Estimates for ideal, clean interfaces

We ran ML-predicted r2SCAN+rVV10 on CsCl(110)/PbS(100) and found that its work of separation is 0.29 J/m². We ran ML-predicted r2SCAN+rVV10 on I4/mmm MoSi2(001) on Fm-3m Rb2SnCl6(100) (remark: this method failed a lab check: work of separation) and found that its work of separation is 0.34 J/m². When P63/mcm Zr5Si3(0001) on P6/mmm NbAu2(11-20) is calculated with ML-predicted r2SCAN+rVV10, the work of separation is 3.56 J/m². We ran ML-predicted r2SCAN+rVV10 on the Pd(111)/polar orthorhombic hafnia-type HfO<sub>2</sub>(100) interface (remark: this method failed a lab check: a work of adhesion's change between two substrates) and found that its work of separation is 1.32 J/m². We ran ML-predicted r2SCAN+rVV10 on Pnma PtSi(011) on I41/amd Sn(110) and found that its work of separation is 1.54 J/m². When CuAl(001)/HfRu(100) is calculated with ML-predicted r2SCAN+rVV10, the work of separation is 4.42 J/m². We ran ML-predicted r2SCAN+rVV10 on CdO(100)/SnO<sub>2</sub>(110) and found that its work of separation is 1.59 J/m². We ran ML-predicted r2SCAN+rVV10 on V<sub>2</sub>AlC(0001)/CaNb<sub>2</sub>O<sub>6</sub>(100) (remark: this method failed a lab check: work of separation) and found that its work of separation is 0.45 J/m². When Nb<sub>5</sub>Si<sub>3</sub>(110)/TaRuSb(110) is calculated with ML-predicted r2SCAN+rVV10 (remark: this method failed a lab check: work of separation), the work of separation is 3.33 J/m². When YSi(111)/Li<sub>2</sub>S(110) is calculated with ML-predicted r2SCAN+rVV10 (remark: this method failed a lab check: work of separation), the work of separation is 0.66 J/m². When YZn(110)/CoGa(110) is calculated with ML-predicted r2SCAN+rVV10, the work of separation is 2.87 J/m². We ran ML-predicted r2SCAN+rVV10 on Cu(100)/WSe<sub>2</sub>(0001) (remark: this method failed a lab check: work of separation) and found that its work of separation is 0.94 J/m². When body-centered cubic W(100)/K<sub>2</sub>PdCl<sub>4</sub>(001) is calculated with ML-predicted r2SCAN+rVV10 (remark: this method failed a lab check: work of separation), the work of separation is 2.14 J/m². When YGe(111)/LaBi(100) is calculated with ML-predicted r2SCAN+rVV10, the work of separation is 1.27 J/m². When YB<sub>6</sub>(110)/Ta<sub>5</sub>B<sub>6</sub>(010) is calculated with ML-predicted r2SCAN+rVV10, the work of separation is 3.89 J/m². When P-3m1 Ni2In3(0001) on Pm-3m MgPd(100) is calculated with ML-predicted r2SCAN+rVV10, the work of separation is 2.83 J/m².